Predictions of a model fitted to DFT for real and hypothetical materials (not first-principles results)

Task: estimate the ML-r2SCAN+rVV10 result for the (301) surface of BeSnBi2 in I4/mmm.
Answer: work function Φ 4.22 eV

Q: What does ML-r2SCAN give for a Ti7VCr3Co6Ge3(100) slab in #63?
A: The work function Φ is 4.38 eV.

Task: estimate the ML-r2SCAN result for a (0001)-oriented surface of lithium yttrium selenide (LiY2Se3) in #194.
Answer: work function Φ 2.04 eV

Task: estimate the ML-r2SCAN+rVV10 result for a La2Sb2Te3(01-15) slab in #166.
Answer: work function Φ 4.27 eV

Q: What does ML-r2SCAN give for an intermetallic Ir3Be2Al(10-12) slab in #164?
A: The work function Φ is 5.04 eV.

Q: What does ML-r2SCAN give for an intermetallic Ta6MoW3(103) slab in #11?
A: The work function Φ is 4.79 eV.

Task: estimate the ML-r2SCAN result for an intermetallic Au6GaAl3(10-3) slab in #11.
Answer: work function Φ 4.68 eV

Task: estimate the ML-r2SCAN result for an intermetallic Ti5Rh4Zn(114) slab in #123.
Answer: work function Φ 4.10 eV